Surrogate-model predictions

compound, space group, case, theory, remark, result
HfO2, Pca21, interstitial Co next to interstitial H, ML-estimated HSE06, -, binding energy (positive if they attract) (Co_i(-3) + H_i(-1) → Co_i–H_i(-4)) 0.27 eV
4H-SiC, P63mc, complex of an O-for-Si substitution and a B-for-Si substitution, ML-predicted HSE06, shallow levels aren't counted, transition level above valence band (+1/0) 1.2 eV
alpha-Al2O3, R-3c, C on O's site next to Fe on Al's site, surrogate HSE06, shallow levels aren't counted, transition level above valence band (+2/+1) 2.71 eV
diamond cubic Si, Fd-3m, complex of vanadium at an interstitial site and Cl at an interstitial site, ML-HSE06, -, binding energy (positive if they attract) (Cl_i(+1) + vanadium_i(+1) → Cl_i–vanadium_i(+2)) 0.53 eV
monoclinic ZrO2, -, complex of H at an interstitial site and a Zn-for-Zr substitution, ML-predicted HSE06, -, binding energy (positive if they attract) (Zn_Zr(-2) + H_i(+1) → Zn_Zr–H_i(-1)) 1.08 eV
β-Ga2O3, C2/m, complex of a Ti-for-Ga substitution and a Mo-for-Ga substitution, ML-estimated HSE06, -, binding energy (positive if they attract) (Mo_Ga(+1) + Ti_Ga(+1) → Mo_Ga–Ti_Ga(+2)) -0.32 eV